ML-r2SCAN+rVV10 gives a film of cubic Li(100) on monoclinic TaSe3(001) a contact potential difference Φ(Li) − Φ(TaSe3) of -2.43 eV.

ML-r2SCAN+rVV10 predicts that a film of orthorhombic Hf3AlN(021) on tetragonal NbAs(001) has a contact potential difference Φ(Hf3AlN) − Φ(NbAs) of 0.14 eV.

ML-r2SCAN+rVV10 gives a film of tetragonal ZrH2(112) on TiSi2(010) [Cmcm] a contact potential difference Φ(ZrH2) − Φ(TiSi2) of -1.59 eV.

ML-r2SCAN+rVV10 predicts that a film of orthorhombic Cu2GeTe3(010) on cubic Ti3AlN(100) has a contact potential difference Φ(Cu2GeTe3) − Φ(Ti3AlN) of 0.61 eV.

ML-r2SCAN+rVV10 predicts that a film of tetragonal MoSi2(101) on rhombohedral LiPb(10-11) has a contact potential difference Φ(MoSi2) − Φ(LiPb) of 1.68 eV.

ML-r2SCAN+rVV10 gives a film of tetragonal TiAl(110) on hexagonal Mg(0001), fit 4 a contact potential difference Φ(TiAl) − Φ(Mg) of 0.29 eV.

ML-r2SCAN+rVV10 predicts that a film of cubic TiRe(100) on cubic Pd3Sn(111) has a contact potential difference Φ(TiRe) − Φ(Pd3Sn) of -0.17 eV.

ML-r2SCAN+rVV10 predicts that a film of trigonal Sc2C(0001) on cubic DyH2(111) has a contact potential difference Φ(Sc2C) − Φ(DyH2) of 1.23 eV.

ML-r2SCAN+rVV10 predicts that a film of orthorhombic Hf3AlN(010) on hexagonal Pd2Si(11-21), fit 2 has a contact potential difference Φ(Hf3AlN) − Φ(Pd2Si) of -0.71 eV.

ML-r2SCAN+rVV10 predicts that a film of orthorhombic SrRuO3(100) on cubic Co2MnSn(111) has a contact potential difference Φ(SrRuO3) − Φ(Co2MnSn) of 0.72 eV.

ML-r2SCAN+rVV10 gives a film of orthorhombic BaPd(010) on hexagonal LaCu2(10-11) a contact potential difference Φ(BaPd) − Φ(LaCu2) of -1.02 eV.

ML-r2SCAN+rVV10 predicts that a film of cubic Li(110) on cubic Pt(110) has a contact potential difference Φ(Li) − Φ(Pt) of -2.20 eV.